These calculated values have been blurred a little, so none is exact

1. Si, Au_Si: approximate HSE (remark: at or just beyond a band edge in HSE06) E(+2/+1) - E_VBM -0.59 eV